Approximate values: calculated results with some random noise added.

Property: energy change on moving the impurity from bulk germanium to the interface; system: Sb in place of Ge or Si at the interface of Ge on Si0.25Ge0.75(001) (1.59×10¹⁴ per cm²) (remark: the alloy is an ordered stand-in); approximate r²SCAN value: -0.10 eV.
The value we adopt for the approximate r²SCAN interfacial segregation energy relative to bulk GaAs of Ga- or In-site Zn at the In0.25Ga0.75As-on-GaAs(001) interface (0.78×10¹⁴ per cm²) is -0.10 eV.
Our approximate HSE06 estimate of the transition level (5+/4+) above Ev for a complex of a calcium-for-hafnium substitution and a nitrogen-for-oxygen substitution (Ca_Hf–N_O) in monoclinic hafnium oxide (P2_1/c, monoclinic) (remark: the host may rearrange around Ca_Hf–N_O(+5); Ca_Hf–N_O(+5) may not be converged; the host may rearrange around Ca_Hf–N_O(+4); Ca_Hf–N_O(+4) may not be converged) is 0.4 eV.
For the lowest energy found relative to the nearest-neighbour configuration for defects 4.4 Å apart in charge state +4 for a complex of a fluorine-for-carbon substitution and a vanadium-for-silicon substitution in 4H-silicon carbide (remark: F_C–vanadium_Si(+4) may not be converged), the approximate r²SCAN value is 0.34 eV.
The approximate r2SCAN+rVV10 with HSE06 band edges prediction for the conduction band offset (top layer relative to the bottom layer) of a bilayer with WS2 on top of PdSe2 is -0.38 eV.
Approximate r2SCAN+rVV10 with HSE06 band edges | a tetragonal Si3Ge(112) [diamond structure (110)]/cubic InAs(110) heterostructure | valence band offset (film relative to the substrate) | 1.13 eV
